Estimated by a model fitted to DFT

According to ML-r2SCAN+rVV10, rubidium fluoride (100) with a nickel monoboride (010) overlayer (remark: this method failed a lab check: work of separation) has a work of interfacial separation of 0.36 J/m^2. At the ML-r2SCAN+rVV10 level, Gd3BiO3(100) with a Pt2Si3(10-10) overlayer (remark: this method failed a lab check: work of separation) shows a work of interfacial separation of 1.63 J/m^2. At the ML-r2SCAN+rVV10 level, P4/mbm Nb3B2(110) on P-6m2 MoP(10-10) shows a work of interfacial separation of 4.56 J/m^2. According to ML-r2SCAN+rVV10, Pm-3m YMg(110) on P2/c YTaO4(010) (remark: this method failed a lab check: work of separation) has a work of interfacial separation of 1.22 J/m^2. According to ML-r2SCAN+rVV10, ruthenium dioxide (100) with a trinickel phosphide (110) overlayer has a work of interfacial separation of 1.67 J/m^2. At the ML-r2SCAN+rVV10 level, P6/mmm TaB2(10-11) on Fd-3m Fe3O4(110) shows a work of interfacial separation of 2.65 J/m^2. According to ML-r2SCAN+rVV10, potassium antimonide (0001) with a VTc(110) overlayer (remark: this method failed a lab check: work of separation) has a work of interfacial separation of 0.86 J/m^2. According to ML-r2SCAN+rVV10, NbAu2(11-20) with a PrPt2(100) overlayer has a work of interfacial separation of 3.37 J/m^2. At the ML-r2SCAN+rVV10 level, the sodium oxide (111) (antifluorite type)–gold(111) interface (remark: this method failed a lab check: a work of adhesion's change between two substrates) shows a work of separation (WoS) of 0.69 J/m^2. According to ML-r2SCAN+rVV10, tetragonal zirconia(100) with a scandium diboride (11-20) overlayer (remark: this method failed a lab check: work of separation) has a work of interfacial separation of 3.01 J/m^2. At the ML-r2SCAN+rVV10 level, Cmcm SnSe(010) on P21/c As2Se3(010) shows a work of interfacial separation of 0.37 J/m^2. According to ML-r2SCAN+rVV10, indium phosphide (100) with a Cr5B3(001) overlayer (remark: this method failed a lab check: work of separation) has a work of interfacial separation of 3.65 J/m^2.